Machine-learning estimates, not calculations

Calculations on the first-neighbour pair formed by the Si vacancy and an interstitial Fe atom in 4H-SiC with surrogate HSE06 yield a complex binding energy for total charge +1 of 3.16 eV.

With ML-estimated HSE06, we obtain for interstitial Co next to interstitial F in diamond cubic Si a neutral binding energy of 1.57 eV.

With surrogate HSE06, we obtain for B on Zn's site next to K on Zn's site in crystalline InGaZnO4, with Ga and Zn ordered in rows a binding energy, neutral complex from neutral partners of 3.17 eV.

With estimated HSE06, we obtain for a phosphorus atom occupying an aluminum site beside calcium at a lanthanum site in rhombohedral LaAlO3 in R-3c a binding energy (positive if they attract) (between neutral defects) of 4.01 eV.

With ML-HSE06, we obtain for B substituting for Hf paired with an extra, interstitial O atom in monoclinic HfO2 in P21/c a neutral-state association energy of 1.45 eV.

Calculations on the nearest-neighbour pair of the Si-on-N substitution and Fe at a site normally held by Si in β-Si3N4 with surrogate HSE06 yield a binding energy (positive if they attract) (Fe_Si(-1) + Si_N(+1) → Fe_Si–Si_N(0)) of 2 eV.

With surrogate HSE06, we obtain for a single N interstitial adjacent to C occupying one Ga site in β-Ga2O3 in C2/m a binding energy of the pair in charge state 0 of 2.34 eV.

With ML-predicted HSE06, we obtain for the Mg_Zr-V_O complex in Hf0.5Zr0.5O2 in hafnia's polar orthorhombic form, with Hf and Zr in alternate (001) planes a binding energy for Mg_Zr(-2) + v_O(0) → Mg_Zr–v_O(-2) of 0.06 eV.

Calculations on the first-neighbour pair formed by the Cr_i defect and Fe occupying one In site in cubic In2O3 with ML-predicted HSE06 yield a charge-conserving binding energy for Fe_In(0) + Cr_i(+2) → Fe_In–Cr_i(+2) of 0.93 eV.

With ML-predicted HSE06, we obtain for the La_W-Li_i complex in 2H-WSe2 an association energy for La_W(-2) + Li_i(+1) → La_W–Li_i(-1) of 0.89 eV.

Calculations on the nearest-neighbour pair of substitutional Na on the B site and the Hf_B substitutional defect in cubic BAs in F-43m with surrogate HSE06 yield an energy released by the reaction Hf_B(+1) + Na_B(-1) → Hf_B–Na_B(0) of 0.79 eV.

With estimated HSE06, we obtain for a Si_Al substitution paired with an extra, interstitial Cr atom in wurtzite AlN a binding energy (Fermi level at the conduction band's bottom) of 1.45 eV.

With ML-estimated HSE06, we obtain for In on Ga's site next to Y on Ga's site in zinc-blende GaAs in F-43m a pair binding energy for a Fermi level at the conduction band's bottom of -0.03 eV.

Calculations on the N_B-Fe_i complex in bulk hexagonal BN with estimated HSE06 yield a charge-neutral pair binding energy of 2.86 eV.

With surrogate HSE06, we obtain for Ba on Ga's site next to Te on Sb's site in zinc-blende GaSb in F-43m a binding energy (positive if they attract) (Ba_Ga(-1) + Te_Sb(+1) → Ba_Ga–Te_Sb(0)) of 0.55 eV.

With surrogate HSE06 hybrid DFT, we obtain for a pair made of interstitial vanadium and a germanium dopant on a cerium site in ceria (CeO2) in Fm-3m a complex binding energy for Ge_Ce[0] + vanadium_i[3+] -> (Ge_Ce-vanadium_i)[3+] (> 0 is attractive) of 1.11 eV.